Predictions of a model fitted to DFT for materials that may not exist:

We ran ML-r2SCAN+rVV10 on CaInAlS4 in I-4 and found that its estimated band gap Eg is 3.23 eV.
When AgPdAuO4 in P2/m is calculated with ML-r2SCAN, the shear elastic modulus is 25.5 GPa.
We ran ML-HSE06 on Li9ScIn4F24 in R-3 and found that its estimated band gap Eg is 7.80 eV.
We ran ML-r2SCAN on NiPd5S8 in P-1 and found that its plasma frequency is 1.95 eV.
When hexagonal Tc(10-10) grown on cubic AlP(110) is calculated with ML-r2SCAN+rVV10 (remark: this method failed a lab check), the work of separation is 2.92 J m-2.
When CuAuCrO5 in Pnma is calculated with ML-r2SCAN+U, the E_f is -1.00 eV atom⁻¹.
We ran ML-r2SCAN+rVV10 on a (100)-oriented surface of yttrium(III) selenide (Y2Se3) in Fddd and found that its ionization energy is 5.45 eV.
We ran ML-r2SCAN+rVV10 with HSE06 band edges on Al(001)/LiNbO3(11−20) and found that its electron barrier height is 0.53 eV.
We ran ML-r2SCAN+rVV10 on a-Pb18Te32Se50 (at.%) (remark: a learned potential made the glass) and found that its formation energy relative to the pure elements is -0.09 eV atom⁻¹.
When Ag(001)/LiGaO2(010) is calculated with ML-r2SCAN+rVV10 with HSE06 band edges, the electron barrier height is 1.82 eV.
When amorphous As15Ga6Ge6S53Se20 is calculated with ML-HSE06 (remark: a learned potential made the glass), the estimated Eg excluding tail states is 2.45 eV.
We ran ML-r2SCAN on barium sulfate (BaSO4) in Cmcm and found that its effective mass (holes) is 4.5 m0.
We ran ML-r2SCAN+rVV10 on In4SnSe4 in Pa-3 and found that its E_f is -0.58 eV atom⁻¹.
We ran ML-r2SCAN+rVV10 with HSE06 band edges on Cu(111)/AlF3(10−10) and found that its electron barrier height is 2.50 eV.
When amorphous Al36Hf25Lu20Ti19 oxide is calculated with ML-r2SCAN+rVV10 (remark: a learned potential made the glass), the formation energy relative to the pure elements is -3.50 eV atom⁻¹.
We ran ML-r2SCAN on ZrGaGe in R3m and found that its compression modulus is 105 GPa.